Estimates, from a fitted model

For each compound: ML-estimated a-axis lattice constant [ångströms]; ML-estimated formation enthalpy per atom [eV/atom]; ML-estimated highest phonon frequency [cm^-1]
GdGa3Pb2O8 (Pn-3m): 9.4 -2.17 792
PrBi2BrSe4 (P4/mmm): 4.24 -0.98 181
Mg0.18Sr0.82WO4 (I41/a): 5.56 -2.74 927
Cs3CuH5 (P4/mbm): 8.2 -0.24 1424
Ti2Al0.4Ga0.6C (P63/mmc): 3.09 -0.80 652
Ca2CuFeO3Se (P4/nmm): 3.85 -2.12 596
Zn2ZrO3F2 (P4/nmm): 4.70 -2.87 748
Zn5In2Se8 (F-43m): 5.91 -0.78 226
Cs2SnHgSe4 (I-42m): 8.8 -0.86 243
Sn0.6In0.4Bi2Te4 (R-3m): 4.37 -0.27 146
Na3Cu3P2 (R-3m): 4.87 -0.37 349
RbZn2BiCl2O3 (R32): 5.49 -1.64 681
Cu3Y2TeO5 (P4/mmm): 4.36 -2.17 659
SmMn2Si1.78Ge0.22 (I4/mmm): 3.97 -0.60 392
Yb0.75Lu0.25PdIn5 (P4/mmm): 4.62 -0.48 185
Ho2Tc2O7 (Fd-3m): 9.8 -2.77 753
BaLi2MgV2O8 (P-3): 5.33 -2.78 928
ErHf5Al7 (I4/mmm): 6.7 -0.46 373
NdMn6 (Pm-3m): 6.3 -0.06 278
Mo5AgAs3 (P63/mcm): 9.4 -0.17 321
RbKO (P4/nmm): 4.72 -1.24 270
TiPdGe0.95O0.05 (P-62m): 6.9 -0.75 310
LaZnIn (P-62m): 5.88 -0.50 170
DyZn20Ir2 (Fd-3m): 12.0 -0.24 270